Estimates, from a fitted model

ML-estimated fundamental gap [eV]
AlVSSe3 1.0
Cd4Cr2Br3 1.4
BiSbY0.6In0.4O4Cl 2.3
BaFSbSr 1.4
Na2Cd2Se3 2.1
MgCd2Cl5.82S0.18 5.5
Rb2CuTe2 1.4
NaGeP 1.3
Li2ZnSiSe4 3.1
InSb0.99Bi0.01 0.17
Mo0.95Si0.05S2 1.9
HfSeS 1.5
CsNdGeS4 3.3
Cd2Ga2O5 3.0
Ca3ScB3O9 6.2
Cs3Nb2SbSe11 1.4
K3Ce3Fe2Ge3S14 2.0
Li2Yb5Ga3O13 4.0
Ga2Ag2Se6Si 2.3
Ag0.325Li0.325Bi0.45I2 1.8
Pt0.2Ti0.8O2 2.2
Ca3Ge0.2Si0.8O 0.8
Li8Nb2Te3Ir3O24 1.8
Co0.95Ni0.05TiO3 2.3
Cu2CoMo2O7 1.3
La3MgGaSe7 2.3
Zn0.66Cd0.34Se 2.2
Tl2InGa0.25Al0.75Se4 1.7
Li2H10C3Se2N2 3.7
SrNbNS2 (Pm-3m) 1.2
SnH5CI1.33Br1.67N2 2.0
CsSmFeS3 1.2